Predictions of a model fitted to DFT:

With an ML model of the study of adsorption in HSE06+D4 (starting from r2SCAN's structures), we obtain for Ce3Pd2O8(1 1 2) surface (I4/mmm, no. 139) an adsorption energy of H2O by HSE06+D4 of -1.4 eV.

With ML-r2SCAN+rVV10 with HSE06 band edges, we obtain for R-3 CaPtF6(10-11) on I4/mmm BaO2(001) a valence offset (film less substrate) of -2.4 eV.

Calculations on Sc3Ag2Ga2 (I4mm, no. 107) with ML-r²SCAN yield a bulk modulus of 87 GPa.

With ML-HSE06 + SOC, we obtain for the In0.3125Ga0.6875As/Al0.125Ga0.875As0.1875Sb0.8125 heterojunction, (001) orientation, at the in-plane lattice constant of GaSb (remark: this method failed a lab check) a hole barrier from the first layer into the second of -0.2 eV.

Calculations on the BiYO3/KNbO3 heterojunction, (001) orientation, at the in-plane lattice constant of LaInO3 with an ML model of a dielectric-dependent hybrid + SOC (remark: this method failed a lab check) yield an electron barrier from the first layer into the second of -1.6 eV.

With ML-r²SCAN, we obtain for TiNb2Sn3Bi2Sb (P-31m, no. 162) a plasma frequency of 2.6 eV.

With ML-r²SCAN, we obtain for YZnCd(30-31) surface (P-62m, no. 189) a work function of 3.7 eV.

With ML-r2SCAN+rVV10, we obtain for SrCu3Se3(0001) surface (R-3, no. 148) a surface energy of 0.4 J/m2.

With ML-r2SCAN on a learned potential's paths, we obtain for Mg vacancy migration in Mg2C3 (C2/m, no. 12) (ion charge: 2, path: the easiest) a migration barrier of 0.9 eV.

With ML-r2SCAN with HSE06 band edges, we obtain for the Co_i defect in BaNb2O6 (C2, no. 5) (in the growth that favours it most) (remark: further charges may be stable) a formation energy with Fermi level in mid gap of -0.7 eV.

Calculations on the (011) surface of Pb6O4(BO3)(VO3) (Pmmn) (from the bulk band edges) with ML-HSE06 yield an ionization energy of 5.8 eV.

With ML-r²SCAN, we obtain for Fe2Co5(10-14) surface (R-3m, no. 166) a work function of 4.5 eV.

With ML-r2SCAN with HSE06's shift, we obtain for non-crystalline As0.24Se0.7S0.06 (remark: a learned potential made the glass; this method failed a lab check) a predicted Tauc gap of 1.5 eV.

Calculations on non-crystalline Zr0.54Ta0.2Hf0.18Te0.08O2.1 with ML-r²SCAN (remark: a learned potential made the glass) yield a static dielectric constant of 21.

Calculations on CaNi3O4 (Cmmm, no. 65) with ML-HSE06 yield a predicted band gap of 4.1 eV.

With ML-r2SCAN+rVV10, we obtain for Ca2PdAs2 (C2/m, no. 12) a plasma frequency of 2.5 eV.

Calculations on the Au impurity in Ta at T = 500 K with ML-r²SCAN yield a free energy of segregation to grain boundaries of -0.6 eV.

With an ML model of a dielectric-dependent hybrid + SOC, we obtain for the β-Al1.5In0.5O3/β-AlIn0.5Ga0.5O3 heterojunction, (−201) orientation, at the in-plane lattice constant of β-Al1.25In0.5Ga0.25O3 (remark: this method failed a lab check) a hole barrier from the first layer into the second of -0.3 eV.

Calculations on the interface between Sn0.7Nb0.3O2.15 and InAs with ML-r2SCAN with hybrid band edges (remark: a learned potential made the glass; this method failed a lab check) yield an electron barrier of 1.1 eV.

Calculations on Fr12Na3Al2Ga3Sb18 (Pnma, no. 62) with ML-r²SCAN yield a mean lattice thermal conductivity with one isotope of each element at 300 K by the Boltzmann equation in r2SCAN of 0.25 W/(m K).

Calculations on NaBiCu2O4 (P4/nmm, no. 129) with ML-r2SCAN+U yield a formation energy of -1.1 eV/atom.

With ML-r2SCAN+rVV10, we obtain for ZrS2 monolayer supported on Ta (110) a unrelaxed work of separation of 3.1 J/m².

Calculations on SnSe2 monolayer supported on In (001) with ML-r2SCAN+rVV10 yield a unrelaxed work of separation of 1.3 J/m².

With ML-r²SCAN, we obtain for the Al2O3/crystalline NiWC2 interface (remark: a learned potential made the glass) a unrelaxed work of separation of 1.0 J/m².

With ML-r²SCAN, we obtain for Y4As3(3 2 1) surface (I-43d, no. 220) a surface energy of 1.1 J/m2.

With ML-r2SCAN+rVV10, we obtain for the neutral V_Al defect in YScAl2Te2 (P42/m, no. 84) (Al-rich) a formation energy of 0.8 eV.

With ML-r2SCAN+rVV10 with HSE06 band edges, we obtain for the Ir (001)–B-type pentoxide-type Ta2O5 (111) interface an electron barrier of 1.6 eV.

Calculations on non-crystalline Ni0.46W0.39N0.15 with ML-r²SCAN (remark: a learned potential made the glass) yield a density of 13.8 g/cm³.

Calculations on the interface between Si0.8Sr0.2O1.8 and Ge7Sn with ML-r2SCAN with hybrid band edges (remark: a learned potential made the glass; this method failed a lab check) yield an electron barrier of 4.0 eV.

With ML-r²SCAN, we obtain for the SiO2/crystalline Zr3Hf interface (remark: a learned potential made the glass) a unrelaxed work of separation of 3.3 J/m².

With ML-r²SCAN, we obtain for the neutral V_Mg defect in Ba3Sr4MgAu8 (R32, no. 155) (Mg-rich) a formation energy of 1.2 eV.

Calculations on the Mg_Al defect in ordered Ga0.5Al0.5As (R3m, no. 160) with ML-r2SCAN with HSE06 band edges (remark: further charges may be stable) yield a transition level above valence band (0/-1) of 0.0 eV.